{"compound": "Zn₂SiTe₄", "space_group": "#121", "system": "Si_Te + Te_Si antisite pair, charge: 0", "method": "ML-r²SCAN", "formation energy of a pair of neighbouring anti-site defects [eV]": 3.49}
{"compound": "a-Al₂O₃/Ga₂AsSb", "method": "ML-r2SCAN with hybrid band edges", "remark": "a learned potential made the glass; this method failed a lab check", "CBO (Al₂O₃ relative to Ga₂AsSb) [eV]": 2.62}
{"compound": "Sn(100)/α-In₂Se₃ monolayer (tetrahedral In down) junction", "method": "ML-r2SCAN+rVV10 with HSE06 band edges", "remark": "this method failed a lab check", "Schottky barrier Φn [eV]": 0.28}
{"compound": "Ta(110)/monazite-type LaPO₄(010) interface", "method": "ML-r2SCAN+rVV10 with HSE06 band edges", "Schottky barrier Φn [eV]": 2.89}